Estimates for ideal, clean interfaces

ThIr$_{5}$ (11-21)/rhombohedral Ga$_{2}$O$_{3}$ (10-11) by surrogate r²SCAN+rVV10 (remark: this method failed a lab check: work of separation) -> work of separation 2.47 J/m²
P63/mmc Re(10-10) on I41/amd ThCl4(101) by surrogate r²SCAN+rVV10 (remark: this method failed a lab check: work of separation) -> work of separation 0.71 J/m²
P-31c Ti3O(0001) on P41212 SiO2(101) by surrogate r²SCAN+rVV10 (remark: this method failed a lab check: work of separation) -> work of separation 3.43 J/m²
Ir (100)/Re (0001) by surrogate r²SCAN+rVV10 -> work of separation 6.16 J/m²
Fm-3m NbC(100) on Im-3m Mo(100) by surrogate r²SCAN+rVV10 -> work of separation 5.6 J/m²
Al (100)/ZnSiAs$_{2}$ (110) by surrogate r²SCAN+rVV10 (remark: this method failed a lab check: work of separation) -> work of separation 1.15 J/m²
SrRuO$_{3}$ (100)/CuInSe$_{2}$ (110) by surrogate r²SCAN+rVV10 (remark: this method failed a lab check: work of separation) -> work of separation 1.37 J/m²
PdF$_{4}$ (110)/CdCl$_{2}$ (0001) by surrogate r²SCAN+rVV10 -> work of separation 0.23 J/m²
TaO$_{2}$ (100)/AcH$_{2}$ (111) by surrogate r²SCAN+rVV10 -> work of separation 1.6 J/m²
RuAl (110)/ZnSe (110) by surrogate r²SCAN+rVV10 (remark: this method failed a lab check: work of separation) -> work of separation 1.53 J/m²
Li$_{2}$AgSb (110)/NdSF (001) by surrogate r²SCAN+rVV10 -> work of separation 0.72 J/m²
cubic TaN (100)/Bi$_{2}$Te$_{2}$Se (0001) by surrogate r²SCAN+rVV10 (remark: this method failed a lab check: work of separation) -> work of separation 0.83 J/m²